Estimates, from a fitted model

compound | ML-estimated highest phonon frequency [cm^-1]
Pd₀.₀₁Ni₀.₉₉ is 293
AgSeO₄ is 873
Y₂In₄O₉ is 655
Mg₀.₉₉Sc₂.₀₁O₄ is 660
Mg2O is 421
Li0.8Ag0.2Br is 211
Cs₃SbTe₃ is 170
Sr2Fe0.52Ni0.48TeO6 is 759
Ta₂AsO₆ is 951
FeSiH₂O₄ is 2417
CrTeMoO₇ is 962
CoSe4S (P2/m) is 388
Fe₁.₉₈Pd₀.₆Al₀.₂₃S₄ is 440
Ag₂SnF₆ is 567
AlCl2.8Br0.2 is 501
Pr0.4Eu1.6O7Ru2 is 689